A machine-learned model estimated all of the following values to approximate the stated functional; they are not calculations or measurements. Some random noise has been added.

For the segregation energy per atom (most stable interface position minus a position inside the semiconductor) for one Ag atom in an interstitial position at the boundary between Ge(100) and a film of a-AlLaO3 (remark: an idealized interface; a learned potential made the glass), the ML-predicted r2SCAN meta-GGA value is -1.2 eV.
System: a Cl(Si)-Oᵢ pair in diamond cubic Si (Fd-3m, #227); functional: ML-predicted HSE06 hybrid DFT; binding energy of the complex (neutral pair from neutral constituents, positive = bound): about 1.9 eV.
Result for an interface holding Mg at an areal density of 12.6 nm^-2 between Ni(111) and baddeleyite-type HfO2(001) (remark: this method failed a lab check: a work of adhesion's change between two substrates), ML-predicted r²SCAN+rVV10 level, relaxed interfacial work of separation: about 1.41 J/m2.
In this work, the segregation energy (minimum dopant energy over interface sites minus its energy within the semiconductor) for interstitial Sc at the interface between W (bcc) and Si(110) (remark: an idealized interface) at the ML-predicted r2SCAN meta-GGA level is -2.7 eV.
Going by ML-predicted HSE06 hybrid DFT, the pair binding energy for neutral defects (> 0 is attractive) for B on Zn's site next to interstitial Pd in ZnTe (F-43m) should be about 1.2 eV.
Note that the ML-predicted HSE06 hybrid DFT total vacancy-dopant binding energy for the vacancy-centred As3PV cluster in diamond-cubic Ge (remark: all defects neutral) is 6.19 eV.
We report the ML-predicted HSE06 hybrid DFT binding energy (positive if they attract) (between neutral defects) for N on a lattice site next to Ge on a lattice site in diamond cubic Si (Fd-3m, #227) as 0.6 eV.
The ML-predicted HSE06 hybrid DFT E_bind (> 0 is attractive) for neutral pair from neutral constituents for H_i–Ca_Ge in α-Ge is 2.0 eV.
For diamond-cubic Ge (Fd-3m) containing the Ni_i defect attached to a vacancy with one Bi on neighbouring lattice sites, ML-predicted HSE06 hybrid DFT gives the sequential binding energy (energy with which the preformed neutral cluster holds one further neutral interstitial) as about 2.7 eV.
Density functional theory with ML-predicted r2SCAN meta-GGA puts the segregation energy for interstitial Hf at the interface of Si(100) with an overlayer of CuAl2 (relaxed from COD 9012196) (remark: an idealized interface) at -2.9 eV.
The binding energy (positive if they attract) (between neutral defects) for interstitial Mn next to interstitial vanadium in zinc-blende SiGe (F-43m, an ordered alloy), according to ML-predicted HSE06 hybrid DFT, is about 1.22 eV.
The ML-predicted HSE06 hybrid DFT result for the complex binding energy (neutral pair from neutral constituents, energy cost of separating the pair) of the Ni–P complex (Niᵢ–P_O) in wurtzite beryllium oxide (P6₃mc, no. 186) is about 6.67 eV.
Here the work of separation after relaxation for the Tl(0001)/PtCoO2(11-20) junction incorporating B at 4.6 atoms per nm² (remark: this method has passed no lab check, and failed one on pairs that react) is given by ML-predicted r²SCAN+rVV10 as 0.9 J/m2.
The value we adopt for the ML-predicted HSE06 hybrid DFT Eb (positive = bound) for neutral pair from neutral constituents of the complex formed by a lithium substitutional and an indium substitutional (LiC–InC) in cubic diamond (C) is 6.54 eV.
[ML-predicted r2SCAN meta-GGA] The bulk-to-interface segregation energy for the HfOs/Si(110) heterointerface hosting substitutional Sn on the Si site (remark: an idealized interface) is -0.5 eV.
If you need the impurity-modified work of separation for Ba(110) in contact with Sc2O3(110) across an interface containing 11.0 atoms of F per square nanometre (remark: this method failed a lab check: a work of adhesion's change between two substrates), ML-predicted r²SCAN+rVV10 gives about 1.33 J/m2.
Within ML-predicted r2SCAN meta-GGA, the solute segregation energy (energy with the dopant at its preferred interface site less that with it in the semiconductor) for the B_Si substitutional defect at the interface of Si(111) with an overlayer of Zr (remark: an idealized interface) comes to -1.38 eV.
Turning to a vacancy decorated with two B and one Al on adjacent substitutional sites in diamond-cubic germanium (Fd-3m, #227), the ML-predicted HSE06 hybrid DFT total binding energy (fully separated minus clustered, neutral charge states throughout) amounts to 0.59 eV.
